ML-r2SCAN+U predicts that SrMnSiO5 [P63/mmc] has an electron band mass of 3 m_0.
ML-DFT (r2SCAN) predicts that As4 Cd2 O14 Si1 [P-1] has an electron band mass of 0.4 m_0.
ML-r2SCAN+rVV10 gives KC2O4N5·2H2O [P1] an electron band mass of 12 m_0.
ML-r2SCAN, without spin-orbit coupling, over all directions gives Ag1 Au1 Rb1 S4 Tl1 [C2/c] an electron band mass of 0.6 m_0.